# Surrogate-model predictions

crystal & space group & case & method & remark & transition level ε(+/0) measured from the VBM [eV] \\
\hline
KInOS & I212121 & Cl on O's site & ML-r2SCAN with HSE06 band edges & further charges may be stable & 2.61 \\
Cd2SSe2Zn & Cmc21 & substitutional aluminum impurity at the zinc site (AlZn) & ML-r2SCAN+rVV10 with HSE06 band edges & further charges may be stable & 2.01 \\
cubic O8Ti3Zn2 & - & substitutional chlorine impurity at the oxygen site (ClO) & ML-r2SCAN with HSE06 band edges & further charges may be stable & 3.94 \\
scandium pyrogermanate & C2/m & germanium interstitial (Ge_i) & ML-HSE & further charges may be stable & 4.03 \\
SrWON2 & P1 & P on N's site & ML-r2SCAN with HSE06 band edges & further charges may be stable & 0.58 \\
N4Sr3W & Pmn21 & tungsten-on-nitrogen antisite (WN) & ML-HSE & further charges may be stable & 2.25 \\
BeCdSi2P4 & I-4 & As on Si's site & ML-r2SCAN with HSE06 band edges & further charges may be stable & 1.59 \\
GaGe4As & P3m1 & As on Ga's site & ML-r2SCAN+rVV10 with HSE06 band edges & further charges may be stable & 0.46 \\
B6Mg7O18Zr & R-3 & oxygen vacancy (VO) & ML-r2SCAN with HSE06 band edges & further charges may be stable & 3.72 \\
AsP3Si2Zn2 & C2 & substitutional aluminum impurity at the silicon site (AlSi) & ML-r2SCAN with HSE06 band edges & further charges may be stable & 0.01 \\
O15Se2Te3 & P42/mmc & oxygen vacancy (VO) & ML-HSE & further charges may be stable & 1.47 \\
hafnium oxide & Pnma & substitutional molybdenum impurity at the hafnium site (MoHf) & ML-r2SCAN with HSE06 band edges & further charges may be stable & 2.35 \\
Be2S10TeY6 & R3 & sulfur vacancy (VS) & ML-r2SCAN with HSE06 band edges & further charges may be stable & 2.27 \\
CsAgIn2Te4 & C2/c & interstitial Cs & ML-DD-RSH-CAM & further charges may be stable & 1.94 \\
Ca3SiO & Pnma & Br on O's site & ML-HSE & further charges may be stable & 0.59 \\
NiRbS3U & Cmcm & rubidium vacancy (VRb) & ML-HSE & further charges may be stable & 0.01 \\